Machine-learning estimates, not calculations

The F-Si pair (FO–SiZn) in B4 zinc monoxide was studied in surrogate HSE06, where its association energy (p-type limit, EF = Ev, isolated defects minus complex) equals -1.35 eV.
The In-Mg pair (InGe–MgGe) in diamond-cubic germanium (Fd-3m) was studied in surrogate HSE06, where its association energy (neutral pair from neutral constituents, isolated defects minus complex) equals 0.11 eV.
Si on C's site next to a vacancy of C in 4H-SiC (P63mc) was studied in ML-HSE06, where its association energy ((Si_C-V_C)× from Si_C× + V_C×, isolated defects minus complex) equals 1.21 eV.
The C-Cl pair (C_i–Cl_i) in diamond cubic elemental silicon was studied in estimated HSE06, where its association energy ((C_i-Cl_i)• from C_i× + Cl_i•, isolated defects minus complex) equals 1.6 eV.
The F-Li pair (F_i–Li_i) in alpha-quartz silicon(IV) oxide (P3_221) was studied in ML-estimated HSE06, where its association energy (n-type limit, EF = Ec, isolated defects minus complex) equals -0.19 eV.
Within ML-predicted HSE06, the Mg-Ta pair (MgAl–TaAl) in α-aluminum(III) oxide is found to have an association energy (neutral pair from neutral constituents, isolated defects minus complex) of 5.81 eV.
Sn on Al's site next to W on Al's site in wurtzite AlN (P63mc) was studied in surrogate HSE06, where its association energy (neutral pair from neutral constituents, isolated defects minus complex) equals 0.96 eV.
The Al-Lu pair (AlHf–LuHf) in ferroelectric orthorhombic hafnium(IV) oxide was studied in ML-estimated HSE06, where its association energy (neutral pair from neutral constituents, isolated defects minus complex) equals 1.26 eV.